Neither calculated nor measured, every value below is a machine-learned model's estimate of what the named method would find. Some random noise has been added.

The ML-HSE06 value of the association energy (energy released on pairing, with all species neutral) for the Pt-on-Si substitution with the Ti interstitial as its nearest neighbour in Si (Fd-3m) is 1.97 eV.
Applied to one O atom in an interstitial position directly beside a single Cl atom replacing O in Si2N2O (Cmc21), ML-HSE06 gives the pair stabilization energy (energy saved by combining two neutral defects into a neutral complex) as 5.0 eV.
For an interface between V3Pt (relaxed from COD 1538794) and Si(111) containing a substitutional Sb atom (remark: an idealized interface), the ML-r2SCAN segregation energy (negative when the best interface site is more stable than a site inside the semiconductor) is -0.7 eV.
Turning to interstitial Pt placed at the YZn-on-SiGe(001) interface (remark: an idealized interface), the ML-r2SCAN interfacial segregation energy amounts to -2.1 eV.
According to ML-HSE06, the pairing energy (isolated neutral defects minus neutral pair, positive if bound) for the Li interstitial immediately neighbouring the Se_P substitutional defect in zinc-blende InP equals 0.37 eV.
In the case of an interstitial H atom at the Ru (hcp)/Ge(110) interface (remark: an idealized interface), the bulk-to-interface transfer energy (dopant energy at the best interface site minus that in the semiconductor) from ML-r2SCAN is -1.29 eV.
ML-HSE06 puts the complex binding energy (sum of the two neutral formation energies minus that of the neutral pair) for one Nb atom in an interstitial position trapped at the P vacancy in zinc-blende GaP at 3.1 eV.
The pair dissociation energy (energy needed to split the neutral pair into isolated neutral defects) for the S-on-Ge substitution in the first coordination shell of the Si-on-Ge substitution in germanium, according to ML-HSE06, is 0.3 eV.
If ML-r2SCAN+rVV10 is used for WB(112) (α-MoB structure) covered first with H at an areal density of 11.7 nm^-2 and then with RuAl(110) (remark: this method has passed no lab check, and failed one on pairs that react), the resulting separation energy per unit area (after relaxation, impurity kept on the side that minimizes the energy) is 2.4 J/m².
